Properties predicted by machine learning (not calculations):

NaBO₂ (sodium metaborate) (space group R3̄c, #167)
functional: ML-r2SCAN
average electron effective mass: 0.57 m0

SrIBr (strontium bromide iodide) (space group P4/nmm, #129)
functional: ML-r2SCAN+rVV10
average electron effective mass: 0.52 m0

K6BrCl5 (space group P4/ncc)
functional: ML-r2SCAN+rVV10
average electron effective mass: 0.44 m0

Sr₈YMg₄B₇O₂₄ (space group Pc, #7)
functional: ML-r2SCAN
average electron effective mass: 0.56 m0

C₁₈H₃₀Tc₈NiO₁₀ (space group P1̄, #2)
functional: ML-r2SCAN+rVV10
average electron effective mass: 17.8 m0

C₁₀Li₉IO₃ (space group Cc, #9)
functional: ML-r2SCAN+rVV10
average electron effective mass: 2.10 m0

Ga₂HfO₅ (space group Cmc2₁, #36)
functional: ML-r2SCAN
average electron effective mass: 0.38 m0

Ag₂CdBr₄ (space group I4̄2m, #121)
functional: ML-r2SCAN+rVV10
average electron effective mass: 0.29 m0

ScTaNbO₆ (space group P4₂nm, #102)
functional: ML-r2SCAN
average electron effective mass: 2.71 m0

Li₂MnTiO₄ (space group Imma, #74)
functional: ML-r2SCAN+U
average electron effective mass: 1.27 m0

SrBePH (space group P3m1, #156)
functional: ML-r2SCAN
average electron effective mass: 0.53 m0

Ba₂Pb₂CuFeS₆ (space group Pmc2₁, #26)
functional: ML-r2SCAN+U
average electron effective mass: 8.8 m0

SrZn2Ga2Te6 (space group P-1)
functional: ML-r2SCAN+rVV10
average electron effective mass: 0.41 m0

BaPb(SO4)2 (space group R-3)
functional: ML-r2SCAN
average electron effective mass: 1.43 m0

Cs₃K₂TlF₆ (space group P2₁/c, #14)
functional: ML-r2SCAN
average electron effective mass: 1.16 m0

HgInSeBr (space group P1, #1)
functional: ML-r2SCAN+rVV10
average electron effective mass: 0.45 m0